Output of a DFT surrogate for real and hypothetical materials (not first-principles results):

Hf2TiPt4Sb4 (space group I-42m, #121) by ML-r2SCAN+rVV10 → C44 63.1 GPa